## amorphous C95H5 at 2.665 g/cm³
ML-r2SCAN+rVV10 results
remark: a learned potential made the glass
energy of formation: 0.57 eV/atom